Calculated results with some random noise added

compound & space group & system & theory & remark & result \\
\hline
ferroelectric orthorhombic HfO2 & - & lanthanum on the hafnium site next to an oxygen vacancy & approximate HSE06 hybrid DFT & - & Eb for La(Hf)⁰ + V(O)⁺² → (La(Hf)–V(O))⁺² (positive = bound) 0.87 eV \\
monoclinic Ga2O3 & - & lithium on the gallium site next to nitrogen on the oxygen site & approximate HSE06 hybrid DFT & - & Eb for Li(Ga)⁰ + N(O)⁺¹ → (Li(Ga)–N(O))⁺¹ (positive = bound) 2.47 eV \\
Si & - & substitutional gold dopant next to manganese in an interstitial position & approximate HSE06 hybrid DFT & - & (+1/0) level relative to the valence band maximum 0.6 eV \\
Ge & - & substitutional silicon dopant next to fluorine in an interstitial position & approximate HSE06 hybrid DFT & - & (+1/-1) level relative to the valence band maximum 0.11 eV \\
monoclinic ZrO2 & P21/c & Al on Zr's site next to Sc on Zr's site & approximate HSE06 hybrid DFT & the host may rearrange around Al_Zr–Sc_Zr(0) & Eb for neutral pair from neutral constituents (positive = bound) 1.29 eV \\
GaN & - & arsenic on the nitrogen site next to scandium on the gallium site & approximate HSE06 hybrid DFT & - & Eb for As(N)⁺¹ + Sc(Ga)⁰ + h⁺ → (As(N)–Sc(Ga))⁺² (positive = bound) 0.21 eV \\
α-quartz SiO2 & - & diffusion of interstitial zirconium, +2 charge state, unpaired electrons: 2 & approximate HSE06 hybrid DFT & - & migration barrier Em in the [0 0 1] direction 0.06 eV \\
θ-Al2O3 & C2/m, No. 12 & aluminum vacancy next to hydrogen in an interstitial position & approximate HSE06 hybrid DFT & - & (+1/0) level relative to the valence band maximum -0.01 eV \\
diamond (C) & - & substitutional magnesium dopant next to a substitutional sulfur dopant & approximate HSE06 hybrid DFT & - & Eb for Mg(C)⁻¹ + S(C)⁺¹ → (Mg(C)–S(C))⁰ (positive = bound) 5.55 eV \\
zinc-blende GaAs & F-43m & B on Ga's site next to In on Ga's site & approximate HSE06 hybrid DFT & - & Eb for B(Ga)⁰ + In(Ga)⁰ → (B(Ga)–In(Ga))⁰ (positive = bound) 0.09 eV \\
AlN & - & yttrium on the aluminum site next to an aluminum vacancy & approximate HSE06 hybrid DFT & Y_Al–v_Al can rearrange into a lower defect; v_Al can rearrange into a lower defect & Eb for Y(Al)⁰ + V(Al)⁻² → (Y(Al)–V(Al))⁻² (positive = bound) 0.36 eV \\
4H-SiC & P63mc, No. 186 & titanium on the silicon site next to fluorine in an interstitial position & approximate HSE06 hybrid DFT & - & Eb for Fermi energy at mid-gap (positive = bound) 1.08 eV \\
cubic In2O3 & - & carbon on the oxygen site next to gallium on the indium site & approximate HSE06 hybrid DFT & - & (+4/+3) level's depth below the conduction band minimum -0.03 eV \\
h-BN & P63/mmc, No. 194 & carbon on the nitrogen site & approximate HSE06 hybrid DFT & - & (+1/0) level relative to the valence band maximum -0.01 eV \\
zinc-blende InP & F-43m & P on In's site next to Se on P's site & approximate HSE06 hybrid DFT & - & Eb for P(In)⁺¹ + Se(P)⁺¹ → (P(In)–Se(P))⁺² (positive = bound) -0.32 eV \\
CuAu-I ordered In0.5Ga0.5As & - & sulfur on the arsenic site next to a gallium vacancy, ordered alloy & approximate HSE06 hybrid DFT & v_Ga can rearrange into a lower defect & Eb for S(As)⁺¹ + V(Ga)⁻² → (S(As)–V(Ga))⁻¹ (positive = bound) 1.02 eV \\
HfSiO4 & I41/amd, No. 141 & fluorine on the oxygen site next to lanthanum on the hafnium site & approximate HSE06 hybrid DFT & the host may rearrange around F_O–La_Hf(-2) & (0/-2) level relative to the valence band maximum 6.1 eV \\
cubic Sc2O3 & - & aluminum on the scandium site next to an oxygen vacancy & approximate HSE06 hybrid DFT & - & (+1/0) level relative to the valence band maximum 4.11 eV \\
InGaZnO4 & P2/m & Li on Zn's site next to W on In's site, an ordered alloy & approximate HSE06 hybrid DFT & - & Eb for neutral pair from neutral constituents (positive = bound) 2.84 eV \\
zinc-blende Si0.5Ge0.5 & - & arsenic on the silicon site next to phosphorus on the germanium site, ordered alloy & approximate HSE06 hybrid DFT & As_Si–P_Ge can rearrange into a lower defect & Eb for As(Si)⁺¹ + P(Ge)⁺¹ + e⁻ → (As(Si)–P(Ge))⁺¹ (positive = bound) -0.58 eV \\
beta-Si3N4 & - & carbon on the silicon site next to a nitrogen vacancy & approximate HSE06 hybrid DFT & C_Si–v_N can rearrange into a lower defect & (+3/+1) level relative to the valence band maximum 0.48 eV \\
rutile GeO2 & - & tantalum–vacancy pair moving on the germanium sublattice, -3 charge state & approximate r2SCAN meta-GGA & - & migration barrier Em in the [0 0 1] direction 4.12 eV \\